Approximate values: calculated results with some random noise added.

The Schottky barrier to the conduction band obtained with approximate r2SCAN with HSE06 band edges for the AlP(110)–Pd₃Sn interface (remark: this method failed its lab check) is about 0.7 eV.
For vacancy-assisted diffusion of substitutional B on La sites in hexagonal La₂O₃ (3- charge state), we find the approximate HSE highest saddle-point energy for solute jumps to be about 1.8 eV.
Within approximate PBE0, the transition level ε(+2/+1) measured from the VBM for F on O's site next to a vacancy of O in monoclinic HfO2 (P21/c) comes to 4.64 eV.
With exchange and correlation described by approximate r2SCAN+rVV10 with HSE06 band edges, the CBO (B₄C − CaBr₂) for the B₄C(010)/CaBr₂(010) heterojunction is -0.71 eV.
In the case of substitutional C on the As site at the Al₀.₅Ga₀.₅As/GaAs(001) interface (at a coverage of 0.78 × 10¹⁴ atoms cm⁻²), the bulk-to-interface segregation energy ΔE_seg (Al₀.₅Ga₀.₅As bulk reference) from approximate r²SCAN is about -0.08 eV.
For the Si(001)–Rh₂Si interface (remark: this method failed its lab check), the Schottky barrier to the conduction band expected from approximate r2SCAN with HSE06 band edges is about 1.0 eV.
For the upper bound for the barrier height of long-range 3-D migration for Cl migration by the interstitial mechanism in TiO2 (I41/amd, anatase, charge +1), the approximate r²SCAN value is 1.31 eV.
Based on approximate r²SCAN, the upper bound for the barrier height of long-range 3-D migration for vacancy-assisted diffusion of substitutional C on O sites in zircon-type ZrSiO₄ (neutral charge state) (remark: In r2SCAN a form with the empty site further from the guest, or the host further rearranged, lies up to 0.8 eV below the lowest compact form) is estimated at about 1.85 eV.
Result for Na as an interstitial at the interface of Si0.75Ge0.25 on Si(110) (1.19×10¹⁴ per cm²) (remark: the alloy is an ordered stand-in), approximate r²SCAN level, bulk-to-interface segregation energy ΔE_seg (Si₀.₇₅Ge₀.₂₅ bulk reference): about -0.1 eV.
The predicted binding energy for neutral defects (energy cost of separating the pair) for a Ca-for-Ga substitution next to a C-for-N substitution in wurtzite GaN (P6₃mc), using approximate HSE, is 1.04 eV.
